KSn2S4 (space group Pnma); ML-r2SCAN meta-GGA; estimated band gap 0.00 eV
orthorhombic InCuBa2S4 (space group Pna21), Ni substituting for Cu (Ni_Cu); ML-DD-RSH-CAM (remark: further charges may be stable); transition level above valence band (0/-1) 3.28 eV
S59Sb31Ge10 glass; an ML model of a learned potential; density 3.72 g/cm³
Ge50Si26Te24 glass; ML-r2SCAN+rVV10 (remark: a learned potential made the glass); Young's modulus 60 GPa
triclinic Sc6Y2La20As3Se22O3 (space group P1); ML-r2SCAN meta-GGA; estimated band gap 0.00 eV
orthorhombic RaGeO3 (space group Amm2); ML-HSE06 hybrid DFT; estimated band gap 4.65 eV
single-layer SnS2/NbSe2; ML-r2SCAN+rVV10; unrelaxed work of separation 0.24 J/m²
Ta2O5-doped ZrO2 glass (14.9 mol% Ta2O5); ML-r2SCAN+rVV10 (remark: a learned potential made the glass); density 6.29 g/cm³
amorphous Ge77Mo23 oxynitride with 12% N; ML-r2SCAN+rVV10 (remark: a learned potential made the glass); formation energy -1.74 eV/atom
Si0.93Sc0.07OxNy glass (N/(N+O) = 0.09); ML-HSE06 hybrid DFT (remark: a learned potential made the glass); estimated gap with tail states 5.05 eV
monoclinic WRa3O6(11-3) slab (space group P21/c); ML-r2SCAN meta-GGA; ionization potential 4.44 eV
Sr4Ca8Se9S3 (space group P42/nmc), interstitial Sr; ML-HSE06 hybrid DFT (remark: further charges may be stable); transition level above valence band (+1/0) 3.02 eV